Surrogate-model predictions

* β-Ga2O3 (C2/m), Ca on Ga's site next to interstitial Cr: estimated HSE06 hybrid DFT (remark: shallow levels aren't counted) (-1/0) CTL below the CBM 0.06 eV